ML-HSE06 + SOC predicts that InAs/In0.0625Al0.6875Ga0.25Sb on GaSb(001) (remark: this method failed a lab check) has a valence band step from In0.0625Al0.6875Ga0.25Sb to InAs of -0.35 eV.
ML-r2SCAN meta-GGA predicts that Th4AlIn2Pt3 intermetallic [P4/mbm] has a plasma frequency of 3.03 eV.
ML-r²SCAN+rVV10 predicts that the potassium chromium hafnium telluride K3Cr2HfTe6 [C2/m] has an estimated band gap E_g of 0.00 eV.
an ML model of the study of a defect (r²SCAN, against HSE06's band edges) predicts that C_{i} in γ-tantalum oxynitride (remark: further charges may be stable) has a defect formation energy at mid-gap under the most favorable growth conditions of 1.91 eV.
ML-HSE06 on a learned potential's paths predicts that Ti migration by the interstitial mechanism in TiB4 [Pnma] (path: the easiest) has a diffusion barrier of 1.43 eV.
ML-r2SCAN meta-GGA predicts that Ir8Fe2Al6ZrY3 [Pnma] has a ρ(300 K) of 73 μΩ cm.
ML-r2SCAN meta-GGA predicts that HfCu6Al6 intermetallic [Immm] has a plasma frequency of 4.86 eV.
ML-r²SCAN+rVV10 predicts that La8Zr3Bi2Se8 [P-3m1] has a plasma frequency of 2.51 eV.
ML-r2SCAN meta-GGA gives CdAg2GeSe2Te2 [C2] an average lattice thermal conductivity κ_L at 300 K without isotope scattering (Boltzmann transport equation, r2SCAN) of 0.55 W/(m K).
ML-r2SCAN meta-GGA gives the niobium zirconium nitride Nb3Zr3N5 [Cm] a shear modulus of elasticity of 141 GPa.
ML-r²SCAN+rVV10 predicts that Sb2OS2 (antimony oxysulfide) [Cmc21] has a heat of formation of -0.60 eV/atom.
ML-r²SCAN, quasi-harmonic to first order gives the titanium molybdenum silicide TiMoSi2 [Amm2] a r²SCAN orientation-averaged coefficient of linear thermal expansion at 300 K of 7.3 10⁻⁶/K.
ML-r²SCAN with HSE06 band edges predicts that Sn on Sb's site in ScPtSb [F-43m] (remark: further charges may be stable) has a (0/1−) defect level above the top of the valence band of 0.02 eV.
ML-r²SCAN+rVV10 gives La2OCl3 [C2/m] a hole effective mass of 11.7 m₀.
ML-r²SCAN+rVV10 predicts that amorphous Zr43Mo32Hf25 oxide (remark: a learned potential made the glass) has a density of 6.24 g/cc.
ML-r²SCAN with HSE06 band edges predicts that Mg5Ga2 on an O-terminated diamond(110) substrate (remark: this method failed a lab check) has an n-type SBH of 3.54 eV.
ML-r²SCAN with HSE06 band edges predicts that YAu on N-terminated diamond(001) (remark: this method failed a lab check) has an n-type SBH of 3.59 eV.
ML-r2SCAN meta-GGA predicts that a (01-18)-oriented surface of tantalum zirconium boride Ta3ZrB4 [R-3m] has a surface formation energy of 3.18 J m⁻².
ML-HSE06 hybrid DFT gives AlI3 (aluminium iodide) [C2/m] a high-frequency dielectric constant ε_∞ of 3.76.
ML-HSE06 hybrid DFT gives Sn4SCl6 [Cm] an estimated band gap E_g of 2.96 eV.
ML-HSE06 hybrid DFT predicts that the rubidium potassium plutonium oxide Rb4KPu3O12 [I4/m] has a static k value of 13.1.
ML-r²SCAN with HSE06 band edges gives Ta2B on a 6H-SiC(000-1) substrate (remark: this method failed a lab check) an n-type SBH of 1.06 eV.
ML-r²SCAN+rVV10 predicts that a (10-13)-oriented surface of LaNb5 intermetallic [P-3m1] has a work function of 3.43 eV.
ML-r²SCAN+rVV10 gives monolayer WSSe (S side down) on Cu3Au(111) an unrelaxed work of separation W_sep of 0.72 J m⁻².